Machine-learning estimates, not calculations

trigonal Sc2C(0001)/hexagonal Ru2B3(10-12) junction
functional: surrogate r²SCAN+rVV10
W_sep: 3.87 J m⁻²

TiSi2(001) (Fddd)/cubic Pd3Sn(111) junction
functional: surrogate r²SCAN+rVV10
W_sep: 3.34 J m⁻²

tetragonal MnAl(001)/orthorhombic KAuO2(010) junction
functional: surrogate r²SCAN+rVV10
remark: this method failed a lab check: work of separation
W_sep: 0.24 J m⁻²

Pm-3m SmRh(100) on I41/a BaWO4(001)
functional: surrogate r²SCAN+rVV10
remark: this method failed a lab check: work of separation
W_sep: 1.41 J m⁻²

Pm-3m Ni3Si(111) on Pm-3n Nb3Sn(111)
functional: surrogate r²SCAN+rVV10
W_sep: 3.76 J m⁻²

orthorhombic CoGe2(201)/orthorhombic SrNbO3(100) junction
functional: surrogate r²SCAN+rVV10
W_sep: 2.24 J m⁻²

Pnnm CuSe2(001) on Pm-3m PdCu3(110)
functional: surrogate r²SCAN+rVV10
W_sep: 2.11 J m⁻²

fcc Al(100)/monoclinic Sr2Ru3O10(10-1) junction
functional: surrogate r²SCAN+rVV10
W_sep: 3.93 J m⁻²

trigonal NiTe2(0001)/orthorhombic ScSi(010) junction
functional: surrogate r²SCAN+rVV10
W_sep: 1.47 J m⁻²

Al(001)/N-terminated ε-Fe2N-structured Ta2N(0001) stack
functional: surrogate r²SCAN+rVV10
remark: this method has passed no lab check, and failed one on pairs that react
W_sep: 2.28 J m⁻²

cubic LaRh2(110)/rock-salt KF(100) junction
functional: surrogate r²SCAN+rVV10
remark: this method failed a lab check: work of separation
W_sep: 0.57 J m⁻²

hexagonal WC(10-10)/trigonal Ti2O(10-10) junction
functional: surrogate r²SCAN+rVV10
W_sep: 6.1 J m⁻²